According to ML-r²SCAN+rVV10, CePt2O6 (space group P-31m) has a v_t of 2.61 km s⁻¹.
At the ML-r2SCAN level, SnGeP3 (space group Pnma) shows a v_t of 2.80 km s⁻¹.